formula  method  work per unit area to rigidly separate the interface [J/m2]
single-layer HfSe2/Ta2Se interface  ML-r2SCAN+rVV10  0.38
monolayer PtTe2 on As(0001)  ML-r2SCAN+rVV10  0.30
single-layer antimonene/Os(0001) interface  ML-r2SCAN+rVV10  1.84
monolayer HfSe2 on IrO2(110)  ML-r2SCAN+rVV10  0.39
single-layer SnSe/NiAl(110) interface  ML-r2SCAN+rVV10  1.24
single-layer GaS/Pt(100) interface  ML-r2SCAN+rVV10  1.28
monolayer MoS2 on RuAl(110)  ML-r2SCAN+rVV10  1.64
monolayer Sb2Te3 on Cu3Au(111)  ML-r2SCAN+rVV10  1.01